These calculated values have been blurred a little, so none is exact.

The entry for the C_Ga-C_Ga associate in hexagonal GaN records the approximate DFT-HSE06 complex binding energy (isolated defects minus complex) for neutral defects as 1.7 eV.
The approximate r2SCAN (VASP, unrelaxed, k points: 4, spin orbit: False) prediction for the electron barrier height shift of Sn for Si in plane 3 (site 3, with 4 Si as neighbours) at a contact of amorphous Ni0.50Si0.50 on Si, sample 4 is 0.0 eV.
Q: What is the approximate r2SCAN (VASP, unrelaxed) electron barrier height shift for As for Si in plane 2 (site 7, with 2 Ti and 4 Si as neighbours) at a contact of amorphous Ti0.50Si0.50 on Si, wide sample 1? A: -0.3 eV.
What does approximate DFT-HSE06 give for the complex binding energy (isolated defects minus complex) for neutral defects of the Va_As-Si_Ga associate in CuAu-I ordered In0.5Ga0.5As (long-range-ordered alloy)? 0.39 eV.
The entry for In0.5Ga0.5P on GaAs(001) with F incorporated interstitially at the interface (0.78×10¹⁴ cm⁻²) records the approximate DFT-r2SCAN interfacial segregation energy relative to bulk GaAs as about -0.2 eV.
The approximate r2SCAN (VASP, relaxed, spin orbit: False) data give the electron barrier height shift for the Sn dopant occupying Si site 1 in plane 1 of an amorphous Zr0.50Si0.50 contact to Si (1 Zr and 4 Si nearest neighbors, sample 1) as -0.10 eV.
Our approximate r2SCAN+rVV10 estimate of the work of separation W_sep for TiSi2(001) (C49 structure) with a Cd(0001) overlayer is about 0.63 J/m².
[approximate DFT-HSE06] The double donor level (+2/+1) above E_v for the H_i-S_O associate in α-quartz SiO2 (P3_221) (remark: the host may rearrange around S_O–H_i(+2)) is about -0.06 eV.
The approximate DFT-r2SCAN value of the energy barrier for migration along [0 0 1] for interstitial Ag (Ag_i) diffusion in hexagonal Si3N4 (P6_3/m, β-phase, 1+ charge state) is about 0.2 eV.
